Machine-learning estimates, not calculations

## α-gallium mononitride, oxygen–silver complex (O_N–Ag_Ga)
ML-HSE06 hybrid DFT results
binding energy of the complex for Ag_Ga^× + O_N^• → (Ag_Ga–O_N)^• (positive means attraction): 0.6 eV

## CuAu-type In0.5Ga0.5As, manganese–chromium complex (Mn_i–Cr_i), chemically ordered alloy
ML-estimated HSE06 hybrid DFT results
binding energy of the complex for Fermi energy at the conduction band edge (positive means attraction): 0.59 eV

## ZB gallium monoarsenide, oxygen–molybdenum complex (O_As–Mo_Ga)
ML-predicted HSE06 hybrid DFT results
binding energy of the complex for Mo_Ga^× + O_As^× → (Mo_Ga–O_As)^× (positive means attraction): 1.15 eV

## 4H-SiC (space group P63mc), S on Si's site next to interstitial Li
ML-predicted HSE06 hybrid DFT results
binding energy of the complex for neutral pair from neutral constituents (positive means attraction): 1.23 eV

## alpha-Al2O3 (space group R-3c), Cd on Al's site next to interstitial H
ML-predicted HSE06 hybrid DFT results
binding energy of the complex for Cd_Al^× + H_i^• → (Cd_Al–H_i)^• (positive means attraction): 0.4 eV

## diamond cubic elemental silicon (space group No. 227), iron–nitrogen complex (Fe_i–N_Si)
ML-HSE06 hybrid DFT results
binding energy of the complex for N_Si^× + Fe_i^× → (N_Si–Fe_i)^× (positive means attraction): 1.31 eV

## zinc-blende indium monophosphide (space group No. 216), cobalt–silicon complex (Co_i–Si_P)
ML-estimated HSE06 hybrid DFT results
binding energy of the complex for Si_P′ + Co_i^• → (Si_P–Co_i)^× (positive means attraction): 0.54 eV

## cubic diamond (carbon), lithium–phosphorus complex (Li_i–P_C)
ML-HSE06 hybrid DFT results
binding energy of the complex for neutral pair from neutral constituents (positive means attraction): 2.61 eV

## monoclinic HfO2 (space group P21/c), Li on Hf's site next to Ti on Hf's site
ML-predicted HSE06 hybrid DFT results
binding energy of the complex for Li_Hf′′′ + Ti_Hf^× → (Li_Hf–Ti_Hf)′′′ (positive means attraction): 0.41 eV

## bixbyite diindium trioxide, oxygen–potassium complex (O_i–K_In)
ML-predicted HSE06 hybrid DFT results
binding energy of the complex for K_In′′ + O_i^× → (K_In–O_i)′′ (positive means attraction): 0.51 eV

## Si2N2O (space group Cmc21), Fe on Si's site next to a vacancy of O
ML-estimated HSE06 hybrid DFT results
binding energy of the complex for Fe_Si^× + Vac_O^× → (Fe_Si–Vac_O)^× (positive means attraction): 2.38 eV

## α-quartz SiO2 (space group P3221), interstitial O next to interstitial vanadium (V, which isn't a vacancy)
ML-HSE06 hybrid DFT results
binding energy of the complex for neutral pair from neutral constituents (positive means attraction): 4.84 eV

## cubic boron monoarsenide, sodium–indium complex (Na_B–In_B)
surrogate HSE06 hybrid DFT results
binding energy of the complex for Fermi energy at mid-gap (positive means attraction): 0.3 eV

## zinc-blende SiGe (space group F-43m), F on Ge's site next to Sn on Ge's site, an ordered alloy
surrogate HSE06 hybrid DFT results
binding energy of the complex for neutral pair from neutral constituents (positive means attraction): 0.49 eV

## MgO (space group Fm-3m), Ag on Mg's site next to S on O's site
estimated HSE06 hybrid DFT results
binding energy of the complex for Ag_Mg^× + S_O^× → (Ag_Mg–S_O)^× (positive means attraction): 0.68 eV

## 2H-moly disulfide (space group No. 194), vacancy–tin complex (Vac_Mo–Sn_Mo)
estimated HSE06 hybrid DFT results
binding energy of the complex for neutral pair from neutral constituents (positive means attraction): 0.99 eV